# Values estimated by a neural network for real and hypothetical materials (not first-principles results)

compound & symmetry & theory & intensity reflection coefficient at 450 nm [%] \\
\hline
Y2MgRh2 & Immm & ML-r2SCAN & 48.5 \\
La6CuAg5 & Cmmm & ML-r2SCAN & 48.7 \\
Gd2ScMg & P4/mmm & ML-r2SCAN & 49.7 \\
Pt2Ag3N2 & P63/mmc & ML-r2SCAN & 37.1 \\
Sc2RhSi3 & Cm & ML-r2SCAN & 51.9 \\
Mg2InC & Cmcm & ML-r2SCAN & 53.7 \\
Sc2Ru2B2N & C2/m & ML-r2SCAN & 48.3 \\
Ru3Ga & Imm2 & ML-r2SCAN & 65.2 \\
SmPd9Si4 & I4/mcm & ML-r2SCAN & 47.6 \\
SrCo2Si2 & Fddd & ML-r2SCAN & 37.9 \\
Ca6Hf4FeNiGe2 & R-3m & ML-r2SCAN & 45.7 \\
MgPt2Al & I4/mmm & ML-r2SCAN & 49.6 \\
Ba5SnGe2 & I4/mcm & ML-r2SCAN & 42.7 \\
Sr2Ca6Rh & Fm-3m & ML-r2SCAN & 54.7 \\
Y2U4Al4Co5Pt & P4/mmm & ML-r2SCAN & 53.1 \\
Pt12Bi3Sb & P4/mmm & ML-r2SCAN & 60.5 \\
Zr6AlP2 & P-62m & ML-r2SCAN & 44.1 \\
Ni5RhZn6 & Cmmm & ML-r2SCAN & 46.7 \\
Nd2Pd3NiSn4 & P-4m2 & ML-r2SCAN & 39.3 \\
VMn3Co4 & I4/mmm & ML-r2SCAN & 58.5 \\
V2MnPd9 & P4/mmm & ML-r2SCAN & 63.4 \\
ScZn2In & P4/mmm & ML-r2SCAN & 52.8 \\
Sc5O4 & R-3m & ML-r2SCAN & 57.0 \\
Ca2ZnMg7 & P-4m2 & ML-r2SCAN & 75.8 \\